Estimates, from a fitted model

# ML-estimated melting point [K]
Cr2P2O11 | 690
CrAs2 | 1300
SrSn0.8Si0.2O3 | 2000
Mg5Tl2 (space group R-3m, rhombohedral) | 730
CeSeO (space group Pnma) | 2000
Ge7Mn5O24 | 1400
Be3FeBr8 | 690
Cr2VF2 | 1700
EuHf | 1500
Ca3.38Dy0.62Bi3 (space group I-43d) | 1700
Nd26In9Co8 (space group P4/mbm, tetragonal) | 1000
NiTl2 | 760
Ba2Sn (space group Pnma, orthorhombic) | 1300
KPrCl4 | 940
Ti0.43Mn2.57 | 1500
ZrCd | 1400
Y2Pb (space group Pnma) | 1900
TeF | 570
CuPt5P | 1400
K8Te3PtI24 | 720
Bi2Cl3 (space group C2/m, monoclinic) | 600
TiIn | 1600
TaCoS | 1700
GdSi2 | 1800
LiZr4CuF19 | 1000
Sr(GaF4)2 | 1000
Mg3(InO3)2 | 2100
Sr2Sn0.75Ge0.25 (space group Pnma, orthorhombic) | 1500
BaLiBTe3 | 1000
MnCu7 | 1200
Cd5Hf3F22 | 1100
Lu2CBr2 | 1500